According to ML-r2SCAN+rVV10, amorphous germanium-tellurium (9 at.% Ge and 91 at.% Te) (remark: a learned potential made the glass) has an E-modulus of 19.0 GPa. According to ML-r2SCAN meta-GGA, Sr2Cu4Ag12Pd3 in C2/m has a ΔH_f of -0.12 eV/atom. At the ML-HSE06 hybrid DFT level, BaCrAs2Al8 in P-3 shows a predicted band gap E_g of 0.00 eV. According to ML-r2SCAN meta-GGA, a HfMgSe3(10-10) slab in P-3c1 has an IP of 6.01 eV. At the ML-r2SCAN+rVV10 level, a ScK3S3(211) slab in P2_13 shows a γ_surf of 0.50 J/m2. According to ML-r2SCAN+U, PtFeLi4O6 in C2 has a bulk modulus of 109 GPa. According to ML-r2SCAN meta-GGA, Pb2Na3F9 in Cmme has an ε_inf of 2.38. According to ML-r2SCAN+U, Rb8Ba2Cu6Br25 in P21 has a bulk modulus of 16.0 GPa. At the ML-r2SCAN, from the Fermi surface level, Ni7Fe14Sc3Mg7C8 in Pmmm shows an average plasma frequency of 1.76 eV. At the ML-r2SCAN with hybrid band edges level, amorphous Al0.5Ba0.5O0.76N0.33 on 3C-SiC (remark: a learned potential made the glass; this method failed a lab check) shows a conduction band offset (barrier for electrons) of 1.51 eV. According to ML-r2SCAN+rVV10, monolayer α-In2Se3 (tetrahedral In down) on Pb(110) has an energy per unit area to separate the interface into unrelaxed slabs of 0.33 J/m2. At the ML-r2SCAN+rVV10 level, a-SiN2.448 (2.686 g/cm3) (remark: a learned potential made the glass) shows a formation energy per atom of -0.52 eV/atom.